Estimated by a model fitted to DFT

At the estimated r2SCAN+rVV10 level, the I-43d Y2C3 (100)/Fm-3m Ag (100) interface shows a work of interfacial separation of 1.6 J/m2.
At the estimated r2SCAN+rVV10 level, Pnnm CaCl2(100) on R-3m CaGa2As2(10-14) shows a work of interfacial separation of 0.5 J/m2.